Properties predicted by machine learning for materials that may not exist

Q: What does ML-r2SCAN give for the C–Cu antisite pair in zirconium copper tin carbide (Zr₄CuSnC₂) (P6̄m2) (charge: 0)?
A: The energy required to interchange two atoms on nearby lattice sites is 2.38 eV.

Task: estimate the ML-r2SCAN result for the In–Hf antisite pair in hafnium indium nitride (Hf₂InN) (P6₃/mmc) (charge: 0).
Answer: energy required to interchange two atoms on nearby lattice sites 3.83 eV

Q: What does ML-r2SCAN give for the Fe–Si antisite pair in hafnium iron silicide (HfFeSi) (Pnnm) (charge: 0)?
A: The energy required to interchange two atoms on nearby lattice sites is 2.63 eV.

Task: estimate the ML-r2SCAN result for Mo and Y on each other's sites in YMoB3 (P21/m) (charge: 0).
Answer: energy required to interchange two atoms on nearby lattice sites 3.39 eV

Task: estimate the ML-r2SCAN result for the Ge–Si antisite pair in SiGe (F4̄3m) (charge: 0).
Answer: energy required to interchange two atoms on nearby lattice sites -0.02 eV

Q: What does ML-r2SCAN give for the Hf–Ti antisite pair in hafnium titanium oxide (HfTi₃O₈) (P1) (charge: 0)?
A: The energy required to interchange two atoms on nearby lattice sites is -0.13 eV.

Q: What does ML-r2SCAN give for Mg and O on each other's sites in MgO (I4/mcm) (charge: 0)?
A: The energy required to interchange two atoms on nearby lattice sites is 12.20 eV.

Q: What does ML-r2SCAN give for the Mn–N antisite pair in hafnium manganese nitride (Hf₄Mn₃N) (Pm3̄m) (charge: 0)?
A: The energy required to interchange two atoms on nearby lattice sites is 3.19 eV.

Task: estimate the ML-r2SCAN result for the P–Ge antisite pair in germanium diphosphide (GeP₂) (P2₁/c) (charge: 0).
Answer: energy required to interchange two atoms on nearby lattice sites 0.48 eV

Task: estimate the ML-r2SCAN+rVV10 result for the Sc–Ca antisite pair in calcium scandium oxide (Ca₂Sc₂O₅) (Pbam) (charge: 0).
Answer: energy required to interchange two atoms on nearby lattice sites 1.11 eV

Task: estimate the ML-r2SCAN+rVV10 result for the S–C antisite pair in Nb₄CS₅ (C2/m) (charge: 0).
Answer: energy required to interchange two atoms on nearby lattice sites 2.87 eV

Task: estimate the ML-r2SCAN+rVV10 result for the Al–Y antisite pair in yttrium aluminum nitride (YAlN) (Cmcm) (charge: 0).
Answer: energy required to interchange two atoms on nearby lattice sites 3.90 eV

Q: What does ML-r2SCAN give for Si and Al on each other's sites in MgAl2SiO6 (P2/c) (charge: 0)?
A: The energy required to interchange two atoms on nearby lattice sites is 1.51 eV.

Task: estimate the ML-r2SCAN result for the Ni–Ge antisite pair in iridium nickel germanide (IrNiGe₂) (Cmcm) (charge: 0).
Answer: energy required to interchange two atoms on nearby lattice sites 1.85 eV

Task: estimate the ML-r2SCAN result for the Rh–Ge antisite pair in lanthanum rhodium germanide (LaRhGe) (Pnma) (charge: 0).
Answer: energy required to interchange two atoms on nearby lattice sites 1.59 eV

Q: What does ML-r2SCAN+rVV10 give for the Pb–S antisite pair in lead(IV) sulfide (PbS₂) (I4/mcm) (charge: 0)?
A: The energy required to interchange two atoms on nearby lattice sites is 2.80 eV.

Task: estimate the ML-r2SCAN+rVV10 result for C and S on each other's sites in C15H17BrO3S (P-1) (charge: 0).
Answer: energy required to interchange two atoms on nearby lattice sites 1.19 eV

Q: What does ML-r2SCAN give for the Co–P antisite pair in ScCo₂CP (Cmcm) (charge: 0)?
A: The energy required to interchange two atoms on nearby lattice sites is 3.14 eV.

Q: What does ML-r2SCAN give for the Co–Ni antisite pair in intermetallic Co₅Ni₃ (C2/c) (charge: 0)?
A: The energy required to interchange two atoms on nearby lattice sites is 0.00 eV.

Q: What does ML-r2SCAN give for N and Si on each other's sites in Si2AlN (I-42d) (charge: 0)?
A: The energy required to interchange two atoms on nearby lattice sites is 4.11 eV.

Task: estimate the ML-r2SCAN result for the Sn–Ni antisite pair in Sn₄NiP₂S₇ (P1) (charge: 0).
Answer: energy required to interchange two atoms on nearby lattice sites 1.48 eV

Q: What does ML-r2SCAN+U give for the Mg–Zn antisite pair in strontium magnesium zinc fluoride (SrMgZnF₆) (P6₃mc) (charge: 0)?
A: The energy required to interchange two atoms on nearby lattice sites is -0.24 eV.

Q: What does ML-r2SCAN give for the As–Ce antisite pair in CeAsP₄ (P2₁/m) (charge: 0)?
A: The energy required to interchange two atoms on nearby lattice sites is 2.77 eV.

Q: What does ML-r2SCAN give for the Co–Si antisite pair in cobalt beryllium silicide (Co₂BeSi) (Fm3̄m) (charge: 0)?
A: The energy required to interchange two atoms on nearby lattice sites is 2.87 eV.